ML-DFT (r2SCAN) predicts that SrRh2Ga2B in P4/mmm has an imaginary dielectric function ε_2 (interband only) at 0.5 eV of 24.

ML-DFT (r2SCAN) predicts that CdPd2Au10 in Fmmm has an imaginary dielectric function ε_2 (interband only) at 0.5 eV of 58.